However they are worded, all statements below give machine-learned estimates of the named method's results, not calculations or measurements. Some random noise has been added.

Using surrogate r2SCAN meta-GGA, we find that the work of separation after relaxation for Cu(111) on V2O5(001) (shcherbinaite type) with Zr impurities at 1.1e15 cm⁻² where the two meet (remark: not checked against measurements) is 2.38 J/m^2.
Note on Co on Si's site next to interstitial B in zinc-blende SiGe (F-43m, an ordered alloy): association energy for neutral defects (isolated defects minus complex) with surrogate HSE06 hybrid DFT is about 2.5 eV.
As for the interface between RuAl(110) and NaCl(110) (rock salt type) containing 13.7 S atoms per square nanometre (remark: not checked against measurements), the work of adhesion (energy per area to part the interface into relaxed surfaces, leaving the impurity where the energy is lower) with surrogate r2SCAN meta-GGA comes out at 0.05 J/m^2.
At the surrogate r2SCAN meta-GGA level, the bulk-to-interface segregation energy for a substitutional Mg atom at the Tl (hcp)/SiGe(110) interface (remark: an idealized interface) is about -2.26 eV.
Evaluating the relaxed work of separation (impurity left on the energetically preferred surface) for Pd(001)/MoC(10-10) (tungsten carbide type) with 0.40 ML of F between film and substrate (remark: not checked against measurements) with surrogate r2SCAN meta-GGA gives 1.08 J/m^2.
